Approximate values from a learned model for possibly hypothetical materials (not calculations)

Os(0001) on ThO2(110) (fluorite structure) was studied in ML-r2SCAN+rVV10 with HSE06 band edges, where its φ_Bn equals 3.3 eV.

Within ML-DFT (r2SCAN), Co2Pd3Pt3 (Pmmm) is found to have a formation enthalpy of -0.1 eV/atom.

the Na(110)/CaO(001) interface was studied in ML-r2SCAN+rVV10 (remark: this method failed a lab check), where its interfacial work of separation equals 0.3 J/m².

Ni2In3 on β-Ga2O3(001) was studied in ML-r2SCAN with HSE06 band edges (remark: this method failed a lab check), where its φ_Bn equals 1.0 eV.

Within ML-DFT (r2SCAN), the (0001) face of rhombohedral tin antimonide (Sn4Sb3) (R-3m) is found to have a γ_surf of 0.3 J/m².

The (111) face of orthorhombic lutetium magnesium technetium hydride (Lu2Mg2Tc3H4) (Cmmm) was studied in ML-DFT (r2SCAN), where its work function equals 3.8 eV.

Within ML-DFT (r2SCAN), monoclinic In(SO4)(OH) (C2/c) is found to have an electronic contribution to the dielectric constant from r2SCAN of 2.8.

monoclinic rubidium aluminum thallium bromide (Rb3AlTlBr8) (P21/m) was studied in ML-r2SCAN and r2SCAN+rVV10, where its static dielectric constant κ equals 7.

Within ML-HSE06 + SOC, Al0.3125Ga0.6875As0.9375Sb0.0625/In0.25Ga0.75As0.75Sb0.25 on InP(001) (remark: this method failed a lab check) is found to have a ΔE_v (Al0.3125Ga0.6875As0.9375Sb0.0625 relative to In0.25Ga0.75As0.75Sb0.25) of -0.2 eV.

rhombohedral rubidium plutonium telluride (RbPuTe2) (R-3m) was studied in ML-hybrid DFT (HSE06), where its electronic part of the relative permittivity (ε_el) equals 5.9.

Within ML-r2SCAN with HSE06's shift, amorphous Zr48Al35Hf17 oxide (remark: a learned potential made the glass; this method failed a lab check) is found to have a predicted Tauc optical gap of 5.3 eV.

The cobalt–magnesium anti-site defect pair in tetragonal intermetallic MgVCo2 (P4/mmm) (charge: 0) was studied in ML-DFT (r2SCAN), where its defect formation energy E_form of a closely spaced antisite pair equals 1.4 eV.